Predictions of a model fitted to DFT (not calculations):

Within ML-r2SCAN, WMn5Si2 in P-4m2 is found to have a total magnetic moment per atom of 0.009 μB/atom.

Within ML-LDA, YZn4TeIr3Pt3 in Pmmm is found to have a total magnetic moment per atom of 0.000 μB/atom.

Within ML-HSE06, Be4CaO5 in I4/m is found to have a total magnetic moment per atom of 0.000 μB/atom.

CaV4Sb4Te7S6 in P-3m1 was studied in ML-vdW-DF3-opt2, where its total magnetic moment per atom equals 0.001 μB/atom.